Q: What does ML-r2SCAN and r2SCAN+rVV10 give for NiGeSe3 [C2/m, monoclinic]?
A: The total (electronic + ionic) dielectric constant is 10.

Q: What does ML-r2SCANh give for MgZnGe2Pd4S8 [C2/c, monoclinic]?
A: The total (electronic + ionic) dielectric constant is 12.